Formula	Space group	Theory	Result
CoSbCuO4	P41	ML-r2SCAN+U	distance to the next conduction band of its spin 0.01 eV
WRaSrBaO6	Cm	ML-HSE06 hybrid DFT	estimated band gap with spin-orbit coupling 4.28 eV
Pt3Cu2Li2Cs2	I-4m2	ML-HSE06+D3	estimated band gap with spin-orbit coupling 0.43 eV
Cu2PtCo2	Cmmm	ML-r2SCAN meta-GGA	largest atomic moment 1.99 μB
CdGeN2	Pna21	ML-r2SCAN meta-GGA	Debye temperature of the mean phonon frequency 732 K
MgIrBa2N	P4/nmm	ML-r2SCAN+rVV10	reflectance (dip in reflectance) 36.1 %
Ga2LiRbCs4F12	R-3m	ML-r2SCAN meta-GGA	electron polaron binding 165 meV
ZnWSe4	C2/c	ML-r2SCAN+rVV10	Debye temperature of the mean phonon frequency 295 K
Nb4C2BiP	P-6m2	ML-r2SCAN meta-GGA	density 8.70 g/cm³
Ta5Mg2C6	R-3m	ML-r2SCAN meta-GGA	interband ε2 (1.5 eV) 18.1
LaPoF	P63/mmc	ML-r2SCAN meta-GGA	strongest infrared line 205 cm-1
Hf21Al3ZnB16Pd7	Fd-3m	ML-r2SCAN meta-GGA	magnetic moment 0.000 μB per atom
Cu2Ag2Ni	C2/m	ML-r2SCAN meta-GGA	permittivity at 633 nm (ε2) 17.0
BaCuS2	P4/nmm	ML-r2SCAN meta-GGA	highest plasma frequency 3.61 eV
Rb2PtSe2	Immm	ML-HSE06 hybrid DFT	electronic polarisability 19.9 Å³ per formula unit
Ca3Cu3V4O16	P21/c	ML-r2SCAN meta-GGA	estimated least direct gap 1.32 eV
In0.3125Ga0.6875As0.4375P0.5625/GaAs heterojunction, coherently strained to (001)-oriented GaAs	-	ML-HSE06+SOC	estimated first layer's gap 1.53 eV
Pd4Zr2TaSb4	Pm	ML-r2SCAN meta-GGA	width of hyperbolic range 0.000 eV
I4/m XeIF7 (112)/R-3c TeO3 (01-12) interface	-	ML-r2SCAN+rVV10	interface dipole -1.19 eV
MnKHSe	P3m1	ML-r2SCAN+rVV10	largest atomic moment 4.0 μB
Re6Cu3Lu	C2/m	ML-r2SCAN meta-GGA	Young's modulus 246 GPa
Ga4Ti3O12	C2/m	ML-r2SCAN meta-GGA	cohesive energy 5.75 eV/atom
H14C17Br4N2O7	P21/c	ML-r2SCAN meta-GGA	r2SCAN gap without the coupling 2.69 eV
InPdBa6	Amm2	ML-r2SCAN+rVV10	reflectance (633 nm) 56.1 %